{"compound": "NiSb2(010) on Y2SiO5(20-1)", "method": "ML-r2SCAN+rVV10 with HSE06 band edges", "remark": "this method failed a lab check", "n-SBH [eV]": 2.88}
{"compound": "IrGe(101) on BiScO3(010)", "method": "ML-r2SCAN+rVV10 with HSE06 band edges", "remark": "this method failed a lab check", "n-SBH [eV]": 1.03}
{"compound": "Ti3AlN(110) on cubic ZnS(110), fit 2", "method": "ML-r2SCAN+rVV10 with HSE06 band edges", "remark": "this method failed a lab check", "n-SBH [eV]": 1.15}
{"compound": "Rh(110) on MnO2(100)", "method": "ML-r2SCAN+rVV10 with HSE06 band edges", "remark": "this method failed a lab check", "n-SBH [eV]": 0.36}